Ca2NiCu4Ga3 (P-4m2, no. 115) by ML-r2SCAN -> ρ_calc 5.95 g cm⁻³
FeRe2Si (P4_2/mmc, no. 131) by ML-r2SCAN -> unscreened Drude plasma frequency ħω_p 3.67 eV